# Predictions of a model fitted to DFT for real and hypothetical materials (not calculations)

Calculations on BiOTeS2 in P4/nmm with ML-r2SCAN yield a rms Fermi velocity of 11 ×10⁵ m/s.

With ML-r2SCAN, we obtain for MgPt2 in C2/m a rms Fermi velocity of 5.0 ×10⁵ m/s.

Calculations on CsIn4Ga3 in P4/mmm with ML-r2SCAN yield a rms Fermi velocity of 9 ×10⁵ m/s.

Calculations on TiPdAu6 in P4/mmm with ML-r2SCAN yield a rms Fermi velocity of 4.1 ×10⁵ m/s.

Calculations on Mg18Sc6Fe2Cu in I-42m with ML-r2SCAN yield a rms Fermi velocity of 3.0 ×10⁵ m/s.

With ML-r2SCAN, we obtain for PdCu2Ag in P4/mmm a rms Fermi velocity of 10 ×10⁵ m/s.

With ML-r2SCAN, we obtain for Hf4Zr5Al3N4Cl in Cm a rms Fermi velocity of 3.8 ×10⁵ m/s.

Calculations on Hf2GaN in P63/mmc with ML-r2SCAN yield a rms Fermi velocity of 6.3 ×10⁵ m/s.

Calculations on Y13Ag3Te5S4 in C2/m with ML-r2SCAN+rVV10 yield a rms Fermi velocity of 3.1 ×10⁵ m/s.

Calculations on VGa2 in I4/mmm with ML-r2SCAN yield a rms Fermi velocity of 4.2 ×10⁵ m/s.

Calculations on Ti4MoSnC2 in P-6m2 with ML-r2SCAN yield a rms Fermi velocity of 3.9 ×10⁵ m/s.

Calculations on Pb10Ir6O27 in R3m with ML-r2SCAN yield a rms Fermi velocity of 1.6 ×10⁵ m/s.

With ML-r2SCAN, we obtain for CaPtZn4 in Pmma a rms Fermi velocity of 6.3 ×10⁵ m/s.

Calculations on CrTa2Te4 in C2/m with ML-r2SCAN yield a rms Fermi velocity of 2.5 ×10⁵ m/s.

With ML-r2SCAN, we obtain for Zr6SbSe2 in P-62m a rms Fermi velocity of 2.4 ×10⁵ m/s.

With ML-r2SCAN, we obtain for Ir3GaAl in P2_1/m a rms Fermi velocity of 3.8 ×10⁵ m/s.